Machine-learning estimates, not calculations

{"compound": "alpha-aluminum(III) oxide", "space_group": "#167", "system": "silicon atom occupying an aluminum lattice site adjacent to an iron atom occupying an aluminum lattice site (SiAl–FeAl)", "method": "ML-predicted HSE06 hybrid DFT", "E_bind for Fe(Al)⁺¹ + Si(Al)⁺¹ → (Fe(Al)-Si(Al))⁺² (positive means attraction) [eV]": -0.32}
{"compound": "monoclinic hafnium(IV) oxide", "space_group": "#14", "system": "oxygen self-interstitial adjacent to manganese in an interstitial position (Oᵢ–Mnᵢ)", "method": "estimated HSE06 hybrid DFT", "E_bind for Mnᵢ⁻¹ + Oᵢ⁻² → (Mnᵢ-Oᵢ)⁻³ (positive means attraction) [eV]": -0.03}
{"compound": "Si (elemental silicon)", "system": "vanadium in an interstitial position adjacent to substitutional tellurium", "method": "surrogate HSE06 hybrid DFT", "E_bind for Te(Si)⁺¹ + vanadiumᵢ⁺¹ → (Te(Si)-vanadiumᵢ)⁺² (positive means attraction) [eV]": 0.34}
{"compound": "wurtzite GaN", "space_group": "P63mc", "system": "Li on Ga's site next to interstitial vanadium (V, which isn't a vacancy)", "method": "estimated HSE06 hybrid DFT", "E_bind for Li(Ga)⁻² + vanadiumᵢ⁺³ → (Li(Ga)-vanadiumᵢ)⁺¹ (positive means attraction) [eV]": 4.34}